Values estimated by a neural network for real and hypothetical materials:

Crystal  Symmetry  Functional  Heat of formation [eV atom⁻¹]
Na<sub>3</sub>SbO  P1  ML-HSEsol  -1.0